These calculated values have been blurred a little, so none is exact

[approximate DFT-HSE06] C (Fd-3m), O on C's site next to Sn on C's site: binding energy Eb (O_C^{0} + Sn_C^{0} ⇌ (O_C-Sn_C)^{0}, energy released on pairing) = 3.77 eV
[approximate DFT-HSE06] HfO2 (Pca21), Ta on Hf's site next to Y on Hf's site: binding energy Eb (neutral defects, energy released on pairing) = 4.16 eV
[approximate DFT-HSE06] w-aluminium nitride, S_N-Ti_Al complex: binding energy Eb (S_N^{1+} + Ti_Al^{0} ⇌ (S_N-Ti_Al)^{1+}, energy released on pairing) = 0.83 eV
[approximate DFT-HSE06] α-quartz silicon(IV) oxide, Sn_Si: (0/1-) CTL above the VBM = 6.16 eV
[approximate DFT-HSE06] wurtzite gallium mononitride, Ca_Ga-Mg_Ga complex: (0/1-) CTL above the VBM = 0.21 eV
[approximate DFT-HSE06] 4H-SiC (P63mc), vacancy of Si next to interstitial H (remark: v_Si–H_i(+1) can rearrange into a lower defect; v_Si–H_i can rearrange into a lower defect; at or just beyond a band edge in HSE06): (1+/0) CTL below the CBM = 3.25 eV
[approximate DFT-HSE06] 3C-gallium monophosphide, Zn_Ga-Zn_Ga complex: (0/1-) CTL above the VBM = -0.26 eV
[approximate DFT-r2SCAN] GeO2 (P42/mnm), Sn migration by the interstitial mechanism, rutile, charge +4: energy barrier for migration along [0 1 0] = 2.68 eV
[approximate DFT-HSE06] red copper oxide (No. 224), Cl_O-H_i complex: binding energy Eb (Cl_O^{1+} + H_i^{1+} ⇌ (Cl_O-H_i)^{2+}, energy released on pairing) = 0.22 eV
[approximate DFT-HSE06] corundum (aluminum(III) oxide), Ca_Al-Ca_Al complex: binding energy Eb (neutral defects, energy released on pairing) = 1.03 eV
[approximate DFT-HSE06] cubic indium monophosphide (No. 216), Cd_In-Zn_In complex (remark: the host may rearrange around Cd_In–Zn_In(0)): binding energy Eb (Fermi energy at the valence band edge, energy released on pairing) = 0.24 eV
[approximate DFT-HSE06] sinoite (disilicon dinitride oxide), Al_Si-V_N complex (remark: Al_Si–v_N(+2) can rearrange into a lower defect; Al_Si–v_N can rearrange into a lower defect; v_N(+3) can rearrange into a lower defect; v_N can rearrange into a lower defect): binding energy Eb (Al_Si^{1-} + V_N^{3+} ⇌ (Al_Si-V_N)^{2+}, energy released on pairing) = 3 eV